Predictions of a model fitted to DFT for known or invented materials (not calculations).

1. thallium monosulfide (R-3m, #166), evaluated at temperature T = 300 K: ML-r2SCAN+rVV10 lattice contribution to thermal conductivity in the isotopically pure limit 1.30 W m⁻¹ K⁻¹